{"formula": "Zn4TeSe3", "sg": "P-43m", "case": "Cu on Zn's site", "xc": "ML-r2SCAN+rVV10 with HSE06 band edges", "remark": "further charges may be stable", "trap depth E_c − E_t (-/0) [eV]": 1.39}
{"formula": "Cu₆Cd₃As₄S₁₂", "sg": "R3", "case": "phosphorus-for-sulfur substitution", "xc": "ML-r2SCAN with HSE06 band edges", "remark": "further charges may be stable", "trap depth E_c − E_t (-/0) [eV]": 1.33}
{"formula": "SiAsTe₃", "sg": "R3̄", "case": "germanium-for-tellurium substitution", "xc": "ML-DFT-HSE06", "remark": "further charges may be stable", "trap depth E_c − E_t (-/0) [eV]": 0.79}
{"formula": "radium gallium phosphide (Ra₃Ga₂P₄)", "sg": "C2/c", "case": "manganese-for-gallium substitution", "xc": "ML-r2SCAN with HSE06 band edges", "remark": "further charges may be stable", "trap depth E_c − E_t (-/0) [eV]": 1.17}
{"formula": "Ag₃Au₂Ge₃P₆", "sg": "I4̄3m", "case": "silver-site vacancy", "xc": "ML-DD-RSH-CAM", "remark": "further charges may be stable", "trap depth E_c − E_t (-/0) [eV]": 0.62}
{"formula": "silver metagermanate", "sg": "P2₁2₁2₁", "case": "nitrogen-for-oxygen substitution", "xc": "ML-DD-RSH-CAM", "remark": "further charges may be stable", "trap depth E_c − E_t (-/0) [eV]": 0.58}
{"formula": "HgS", "sg": "P3221", "case": "Co on Hg's site", "xc": "ML-DFT-HSE06", "remark": "further charges may be stable", "trap depth E_c − E_t (-/0) [eV]": 0.26}
{"formula": "silicon", "sg": "Fd3̄m", "case": "substitutional aluminum impurity", "xc": "ML-r2SCAN with HSE06 band edges", "remark": "further charges may be stable", "trap depth E_c − E_t (-/0) [eV]": 1.05}
{"formula": "Ti2RhIrAs2", "sg": "Pm", "case": "C on As's site", "xc": "ML-r2SCAN with HSE06 band edges", "remark": "further charges may be stable", "trap depth E_c − E_t (-/0) [eV]": 1.29}
{"formula": "MgNbVIr₃Sb₃", "sg": "Cm", "case": "iridium-site vacancy", "xc": "ML-r2SCAN+rVV10 with HSE06 band edges", "remark": "further charges may be stable", "trap depth E_c − E_t (-/0) [eV]": 0.26}
{"formula": "strontium peroxide", "sg": "C2/c", "case": "nitrogen-for-oxygen substitution", "xc": "ML-DFT-HSE06", "remark": "further charges may be stable", "trap depth E_c − E_t (-/0) [eV]": 2.10}
{"formula": "beryllium indium aluminum telluride (BeInAlTe₄)", "sg": "I4̄", "case": "neodymium-for-beryllium substitution", "xc": "ML-r2SCAN with HSE06 band edges", "remark": "further charges may be stable; 4f levels left out", "trap depth E_c − E_t (-/0) [eV]": 0.22}
{"formula": "Mg₃Te₂Se", "sg": "Cc", "case": "tellurium-on-magnesium antisite defect", "xc": "ML-r2SCAN+rVV10 with HSE06 band edges", "remark": "further charges may be stable", "trap depth E_c − E_t (-/0) [eV]": 1.16}
{"formula": "Pb3ZrTh2O9", "sg": "Cm", "case": "Th on Zr's site", "xc": "ML-DD-RSH-CAM", "remark": "further charges may be stable", "trap depth E_c − E_t (-/0) [eV]": 0.29}
{"formula": "yttrium niobate", "sg": "I4₁/a", "case": "tungsten-for-niobium substitution", "xc": "ML-DD-RSH-CAM", "remark": "further charges may be stable", "trap depth E_c − E_t (-/0) [eV]": 0.62}
{"formula": "Al₂GeSe", "sg": "I4̄2d", "case": "nitrogen-for-selenium substitution", "xc": "ML-r2SCAN with HSE06 band edges", "remark": "further charges may be stable", "trap depth E_c − E_t (-/0) [eV]": 1.77}
{"formula": "cobalt iridium antimonide (Co₃IrSb₁₂)", "sg": "R3̄", "case": "iridium-site vacancy", "xc": "ML-r2SCAN with HSE06 band edges", "remark": "further charges may be stable", "trap depth E_c − E_t (-/0) [eV]": 0.43}
{"formula": "ScNbO4", "sg": "P2/c", "case": "V on O's site", "xc": "ML-r2SCAN with HSE06 band edges", "remark": "further charges may be stable", "trap depth E_c − E_t (-/0) [eV]": 1.22}
{"formula": "BiB₂O₄F", "sg": "P3₂", "case": "nitrogen-for-oxygen substitution", "xc": "ML-r2SCAN with HSE06 band edges", "remark": "further charges may be stable", "trap depth E_c − E_t (-/0) [eV]": 3.95}
{"formula": "Ba₂YSbO₆", "sg": "P2₁/c", "case": "nitrogen-for-oxygen substitution", "xc": "ML-DD-RSH-CAM", "remark": "further charges may be stable", "trap depth E_c − E_t (-/0) [eV]": 3.85}
{"formula": "vanadium(V) oxide", "sg": "Cc", "case": "gallium-for-vanadium substitution", "xc": "ML-DFT-HSE06", "remark": "further charges may be stable", "trap depth E_c − E_t (-/0) [eV]": 1.74}
{"formula": "gallium(II) sulfide", "sg": "P6̄m2", "case": "nitrogen-for-sulfur substitution", "xc": "ML-r2SCAN+rVV10 with HSE06 band edges", "remark": "further charges may be stable", "trap depth E_c − E_t (-/0) [eV]": 1.84}
{"formula": "Li3TaO4", "sg": "C2/c", "case": "N on O's site", "xc": "ML-DFT-HSE06", "remark": "further charges may be stable", "trap depth E_c − E_t (-/0) [eV]": 4.22}
{"formula": "Zn₂Sn₂As₃P", "sg": "P1̄", "case": "phosphorus-site vacancy", "xc": "ML-DD-RSH-CAM", "remark": "further charges may be stable", "trap depth E_c − E_t (-/0) [eV]": 0.38}
{"formula": "magnesium zinc telluride (Mg₄ZnTe₅)", "sg": "R3m", "case": "tellurium-on-zinc antisite defect", "xc": "ML-r2SCAN with HSE06 band edges", "remark": "further charges may be stable", "trap depth E_c − E_t (-/0) [eV]": 0.95}
{"formula": "CTe", "sg": "P4₂/mmc", "case": "nitrogen-for-tellurium substitution", "xc": "ML-r2SCAN with HSE06 band edges", "remark": "further charges may be stable", "trap depth E_c − E_t (-/0) [eV]": 0.83}
{"formula": "Y₂MgZr₄SnO₁₄", "sg": "P1̄", "case": "bromine-for-oxygen substitution", "xc": "ML-DFT-HSE06", "remark": "further charges may be stable", "trap depth E_c − E_t (-/0) [eV]": 1.10}
{"formula": "ZnInPS", "sg": "R3m", "case": "zinc-on-indium antisite defect", "xc": "ML-r2SCAN+rVV10 with HSE06 band edges", "remark": "further charges may be stable", "trap depth E_c − E_t (-/0) [eV]": 1.73}
{"formula": "yttrium gallium nitride (Y₄GaN₅)", "sg": "Cmc2₁", "case": "magnesium-for-gallium substitution", "xc": "ML-DFT-HSE06", "remark": "further charges may be stable", "trap depth E_c − E_t (-/0) [eV]": 1.84}
{"formula": "barium yttrium copper selenide (BaYCuSe₃)", "sg": "Cmcm", "case": "potassium-for-barium substitution", "xc": "ML-DFT-HSE06", "remark": "further charges may be stable", "trap depth E_c − E_t (-/0) [eV]": 1.76}
{"formula": "magnesium tungsten oxide (Mg₃WO₆)", "sg": "R3̄", "case": "interstitial hydrogen atom", "xc": "ML-DD-RSH-CAM", "remark": "further charges may be stable", "trap depth E_c − E_t (-/0) [eV]": 0.78}
{"formula": "Ba₂Sn intermetallic", "sg": "Pnma", "case": "potassium-for-barium substitution", "xc": "ML-DD-RSH-CAM", "remark": "further charges may be stable", "trap depth E_c − E_t (-/0) [eV]": 0.33}